Formula & Space group & Case & Method & Remark & Result \\
\hline
HfTi4Al3MoRh2 & P6_3mc & - & ML-GGA-PBEsol & - & rigidity modulus 69 GPa \\
Ba-Ca-Al compound BaCa2Al & P-6m2 & (10-11) facet & ML-r2SCAN meta-GGA & - & electron work function 2.43 eV \\
Cu(NbO3)2 & P-1 & - & ML-r2SCAN+rVV10 & - & rigidity modulus 51 GPa \\
amorphous Lu0.7Sc0.3O1.5 on monolayer MoS2 & - & - & ML-r2SCAN with hybrid band edges & a learned potential made the glass; this method failed a lab check & conduction band offset (Lu0.7Sc0.3O1.5 relative to MoS2) 3.25 eV \\
interface of InGaAs (31.25% In) with GaAsSb (25% Sb), (001) orientation, at the in-plane lattice constant of InP & - & - & ML-HSE06+SOC & this method failed a lab check & Ev(In0.3125Ga0.6875As) - Ev(GaAs0.75Sb0.25) -0.23 eV \\
MnCu6Rh2Pb3O10 & P-1 & - & ML-r2SCAN+rVV10 & - & predicted Eg 0.59 eV \\
Y-Rh-In-Ga compound YRhInGa4 & P4/mmm & (0 0 1) facet & ML-r2SCAN meta-GGA & - & H adsorption energy (r2SCAN) 0.00 eV \\
AlTiSbO6 & P-31c & - & ML-r2SCAN meta-GGA & - & incompressibility 222 GPa \\
monolayer phosphorene on Cu(110) & - & - & ML-r2SCAN+rVV10 & - & unrelaxed W_sep 1.67 J/m^2 \\
La3Sc4Fe3B2C6 & Amm2 & - & ML-r2SCAN meta-GGA & - & rigidity modulus 60 GPa \\
Rh (111)/1L-HfS2 & - & - & ML-r2SCAN+rVV10 & - & unrelaxed W_sep 1.64 J/m^2 \\
non-crystalline Si0.54Li0.35Al0.11O1.42 & - & - & ML-r2SCAN+rVV10 & a learned potential made the glass & elastic modulus 71 GPa \\
C impurity in Rh at T = 800 K & - & - & ML-r2SCAN meta-GGA & - & grain boundary segregation free energy -0.73 eV \\
nickel titanium chloride NiTiCl6 & R-3 & - & ML-r2SCAN+U & - & rigidity modulus 14.4 GPa \\
sodium barium gallium selenide NaBa2GaSe4 & Pnma & - & ML-r2SCAN meta-GGA & - & rigidity modulus 16.2 GPa \\
La-Ru compound LaRu & Pm-3m & - & ML-r2SCAN meta-GGA & - & predicted Eg 0.00 eV \\